Estimates, from a fitted model

Columns: ML-estimated thermal conductivity [W/mK]; ML-estimated melting temperature [K]
YbSiTe3: 0.89, 1203
ZrW2S6 (P21/c): 12.1, 1593
Cd0.97Zn0.03S: 9.0, 1634
CuCr1.5Ge0.5S4 (Fd-3m): 1.57, 1352
Na3SiClO3F6 (P6_3/mmc): 1.14, 611
EuCd: 20.4, 1076
Co7B3: 22.9, 1518
Cu2Pr2O5: 2.91, 1815
Ba3As4O13: 2.29, 1298
Gd1.98Er0.02O3: 4.80, 2526
Zr2Ba3Se7: 0.69, 1704
MoK4Cl8: 0.89, 749
HgSbSe2Br (Pnma): 0.51, 729
HoScSb: 10.6, 2143
Ca2P6O17: 2.60, 1111
Zn2As: 8.8, 936